Estimated by a model fitted to DFT

1. alpha-quartz SiO₂, Be(Si)–Beᵢ center: estimated HSE binding energy for Be(Si) (q = -2) + Beᵢ (q = 0) ⇌ (Be(Si)-Beᵢ) (q = -2) (positive if bound) 0.89 eV